Approximate values from a learned model for possibly hypothetical materials (not first-principles results):

Calculations on InB3P4 [P-43m] with ML-r²SCAN yield a zero point energy of 77 meV/atom.
With ML-r2SCAN+rVV10, we obtain for orthorhombic KBiO2 [Pmma] a zero point energy of 44.3 meV/atom.
Calculations on MgPdGa6 [P4/mmm] with ML-r²SCAN yield a zero point energy of 25.2 meV/atom.
Calculations on monoclinic SrCaSnS2O2 [C2/m] with ML-r²SCAN yield a zero point energy of 45.3 meV/atom.
Calculations on CdAlON [P-1] with ML-r²SCAN yield a zero point energy of 73.5 meV/atom.
With ML-r2SCAN+rVV10, we obtain for orthorhombic Sr2ZnSe3 [Pnma] a zero point energy of 23.3 meV/atom.
Calculations on K5Pr4Si4O16F [I-4] with ML-r²SCAN yield a zero point energy of 68.8 meV/atom.
Calculations on cubic Be3Co4Si3O12Se [P-43n] with ML-r2SCAN+U yield a zero point energy of 90 meV/atom.
Calculations on rhombohedral ScSb(BO3)2 [R-3] with ML-r²SCAN yield a zero point energy of 93 meV/atom.
With ML-r²SCAN, we obtain for hexagonal FeAg [P6_3/mmc] a zero point energy of 26.4 meV/atom.
With ML-r²SCAN, we obtain for orthorhombic CaSi2O6 [Pbcn] a zero point energy of 92 meV/atom.
With ML-r²SCAN, we obtain for orthorhombic YAu [Pnma] a zero point energy of 19.0 meV/atom.
With ML-r2SCAN+U, we obtain for triclinic NiIr2PdS3O15 [P-1] a zero point energy of 90 meV/atom.
With ML-r2SCAN+U, we obtain for rhombohedral CoAl(BO3)2 [R-3] a zero point energy of 114 meV/atom.
Calculations on orthorhombic AgLiCo2F8 [Amm2] with ML-r2SCAN+U yield a zero point energy of 49.3 meV/atom.
With ML-r2SCAN+rVV10, we obtain for RhTe6Cl3 [R-3c] a zero point energy of 23.5 meV/atom.